Estimated by a model fitted to DFT

Calculations on orthorhombic Sr₃Sn₂O₇ (100)/tetragonal SrHBr (001) with ML-estimated r2SCAN+rVV10 yield an ideal work of separation of 0.43 J m⁻².
With ML-estimated r2SCAN+rVV10, we obtain for hexagonal La (0001)/tetragonal Ta₂Se (001) an ideal work of separation of 1.56 J m⁻².
Calculations on orthorhombic CoB (001)/rhombohedral Ni₃Se₂ (011̄2) with ML-estimated r2SCAN+rVV10 yield an ideal work of separation of 2.66 J m⁻².
Calculations on Pm-3m ZrRh3(110) on P213 RuSi(110) with ML-estimated r2SCAN+rVV10 (remark: this method failed a lab check: work of separation) yield an ideal work of separation of 4.67 J m⁻².
Calculations on Fm-3m NaCl(100) on P63mc PbI2(0001) [4H polytype] with ML-estimated r2SCAN+rVV10 yield an ideal work of separation of 0.16 J m⁻².
With ML-estimated r2SCAN+rVV10, we obtain for P-3m1 Co2AlSi2(11-20) on Fm-3m CaF2(111) (remark: this method failed a lab check: work of separation) an ideal work of separation of 0.51 J m⁻².
With ML-estimated r2SCAN+rVV10, we obtain for Pnma CaTiO3(010) on I4/mmm Sr2ZnN2(001) an ideal work of separation of 3.04 J m⁻².
With ML-estimated r2SCAN+rVV10, we obtain for trigonal TiTe₂ (0001)/Ruddlesden-Popper Ca₃Ti₂O₇ (110) (remark: this method failed a lab check: work of separation) an ideal work of separation of 0.31 J m⁻².